Estimated by a model fitted to DFT

Task: estimate the surrogate r²SCAN+rVV10 result for the Cu$_3$Au (111)–BN (110) (zinc blende structure) interface (remark: this method failed its lab check).
Answer: work of separation 1.14 J/m²

Task: estimate the surrogate r²SCAN+rVV10 result for the VNi$_3$ (001)/TaSi$_2$ (10$\bar{1}$0) interface.
Answer: work of separation 4.27 J/m²

Q: What does surrogate r²SCAN+rVV10 give for the δ-NbN (100)/TaB$_2$ (10$\bar{1}$1) interface?
A: The work of separation is 2.25 J/m².

Q: What does surrogate r²SCAN+rVV10 give for the Ba$_2$CaWO$_6$ (110)/RbAu (100) interface?
A: The work of separation is 0.68 J/m².

Task: estimate the surrogate r²SCAN+rVV10 result for the Cu$_6$Sn$_5$ (001)/Pm (0001) interface.
Answer: work of separation 2.67 J/m²

Q: What does surrogate r²SCAN+rVV10 give for the YB$_{12}$ (100)/ZnGeN$_2$ (010) interface (remark: this method failed a lab check: work of separation)?
A: The work of separation is 3.52 J/m².

Task: estimate the surrogate r²SCAN+rVV10 result for the Zr$_3$Te (101)/ScAl$_3$ (110) interface.
Answer: work of separation 2.22 J/m²

Task: estimate the surrogate r²SCAN+rVV10 result for the Ca (111)/Sr$_3$Ti$_2$O$_7$ (001) interface (remark: this method failed a lab check: work of separation).
Answer: work of separation 0.93 J/m²